Rough figures, taken from calculations and perturbed at random

formula, symmetry, case, functional, remark, result
4H-SiC, "P63mc, No. 186", boron on the silicon site next to a native carbon interstitial, approximate DFT-HSE06, -, binding energy (positive if bound) for neutral defects 4.81 eV
monoclinic HfO2, -, barium on the hafnium site next to tin on the hafnium site, approximate DFT-HSE06, the host may rearrange around Ba_Hf–Sn_Hf(0); the host may rearrange around Ba_Hf(0), binding energy (positive if bound) for (Ba_Hf-Sn_Hf)^{0} from Ba_Hf^{0} + Sn_Hf^{0} 0.73 eV
α-Al2O3, R-3c, C on Al's site next to interstitial O, approximate DFT-HSE06, some electrons of C_Al–O_i(-5) may be the host's own; C_Al–O_i(-5) may not be converged; C_Al–O_i(-7) is lower with its parts further apart; the host may rearrange around C_Al–O_i(-7); some electrons of C_Al–O_i(-7) may be the host's own; C_Al–O_i(-7) may not be converged, (-5/-7) charge transition level above the VBM 7.54 eV
HfZrO4, "Pc, No. 7", "aluminum on the zirconium site next to gallium on the hafnium site, an ordered alloy", approximate DFT-HSE06, some electrons of Al_Zr–Ga_Hf(-4) may be the host's own; the host may rearrange around Al_Zr–Ga_Hf(-4); some electrons of Ga_Hf(-3) may be the host's own; the host may rearrange around Ga_Hf(-3), binding energy (positive if bound) for (Al_Zr-Ga_Hf)^{-4} from Al_Zr^{-1} + Ga_Hf^{-3} -0.23 eV
monoclinic Ga2O3, -, carbon on the oxygen site next to iron on the gallium site, approximate DFT-HSE06, -, binding energy (positive if bound) for (C_O-Fe_Ga)^{0} from C_O^{0} + Fe_Ga^{0} 0.06 eV
diamond cubic Si, "Fd-3m, No. 227", substitutional tin atom next to a substitutional tellurium atom, approximate DFT-HSE06, -, (+1/0) charge transition level above the VBM 1.12 eV